Machine-learning estimates, not calculations

Fm-3m ZrO2(111) on P63/mmc K3Sb(10-10) was studied in ML-r2SCAN+rVV10, where its work of separation per unit area equals 0.43 J m-2.

Within ML-r2SCAN+rVV10, Pm$\bar{3}$m Ti$_{3}$AlN(110) on a Pbcm TlF(001) substrate (remark: this method failed a lab check: work of separation) is found to have a work of separation per unit area of 2.42 J m-2.

Fm-3m Ag(110) on F-43m TaRuSb(110) was studied in ML-r2SCAN+rVV10 (remark: this method failed a lab check: work of separation), where its work of separation per unit area equals 2.1 J m-2.

I4/mcm Pt$_{3}$Ge(101) on a P6$_{2}$22 NbSi$_{2}$(10$\bar{1}$0) substrate was studied in ML-r2SCAN+rVV10, where its work of separation per unit area equals 3.61 J m-2.

Pm$\bar{3}$m Sc$_{3}$InN(110) on a Pnma GdGaO$_{3}$(100) substrate was studied in ML-r2SCAN+rVV10 (remark: this method failed a lab check: work of separation), where its work of separation per unit area equals 2.01 J m-2.

the Si-terminated Mo$_{3}$Si(110)–Re(0001) interface was studied in ML-r2SCAN+rVV10 (remark: this method has passed no lab check, and failed one on pairs that react), where its interface separation energy equals 4.82 J m-2.

I4$_{1}$md TaP(101) on a Fm$\bar{3}$m La(100) substrate was studied in ML-r2SCAN+rVV10, where its work of separation per unit area equals 3.38 J m-2.

Fddd TiGe$_{2}$(111) on a P6$_{3}$/mcm Sc$_{5}$Ge$_{3}$(10$\bar{1}$0) substrate was studied in ML-r2SCAN+rVV10, where its work of separation per unit area equals 2.67 J m-2.